## HgTe (space group P63mc), H_i center
an ML model of the study of a defect (r²SCAN, against HSE06's band edges) results
remark: further charges may be stable
E_form (mid-gap Fermi level, growth conditions favoring the defect): 1.23 eV

## orthorhombic BiNbO4, Er_Bi center
an ML model of the study of a defect (r²SCAN, against HSE06's band edges) results
remark: further charges may be stable
E_form (mid-gap Fermi level, growth conditions favoring the defect): 0.71 eV

## BiIrSe (space group P213), Cl on Se's site, in the growth that favours it most
ML-r²SCAN with HSE06 band edges results
remark: further charges may be stable
formation energy ΔE_f with the Fermi level at the center of the bandgap: 1.14 eV

## LaCuMgS3 (space group Cmcm), S_i center, defect formation energy minimized over growth conditions
ML-r²SCAN+rVV10 with HSE06 band edges results
remark: further charges may be stable
formation energy ΔE_f with the Fermi level at the center of the bandgap: 1.68 eV

## K2Au2TiTe4 (space group P42/mcm), H_i center
an ML model of the study of a defect (r²SCAN+rVV10, against HSE06's band edges) results
remark: further charges may be stable
E_form (mid-gap Fermi level, growth conditions favoring the defect): 1.70 eV

## HgBe7Te8 (space group P-42m), W_Hg center, defect formation energy minimized over growth conditions
ML-r²SCAN+rVV10 with HSE06 band edges results
remark: further charges may be stable
formation energy ΔE_f with the Fermi level at the center of the bandgap: 2.59 eV

## Bi2S5 (space group P-1), S vacancy, in the growth that favours it most
ML-r²SCAN with HSE06 band edges results
remark: further charges may be stable
formation energy ΔE_f with the Fermi level at the center of the bandgap: 0.32 eV

## Tl4TiO4 (space group C2), Ti_i center, defect formation energy minimized over growth conditions
ML-r²SCAN with HSE06 band edges results
remark: further charges may be stable
formation energy ΔE_f with the Fermi level at the center of the bandgap: 3.33 eV